{"formula": "monoclinic Ag₃Sc₂Zn₄", "sg": "Cm, No. 8", "xc": "ML-DFT (r2SCAN)", "formation enthalpy [eV atom⁻¹]": -0.23}